Machine-learning estimates for materials that may not exist:

## Sr2CrGa3As4 (P-4m2)
ML-DFT-r2SCAN results
remark: probably metallic, and in good metals electrons carry most of the heat
minimum phonon thermal conductivity: 0.551 W m⁻¹ K⁻¹

## Tm2TeO6 (P321), F(O) center, growth conditions giving the lowest defect formation energy
ML-r2SCAN with HSE06 band edges results
remark: further charges may be stable
defect formation energy at the valence band maximum (q = 0): 1.86 eV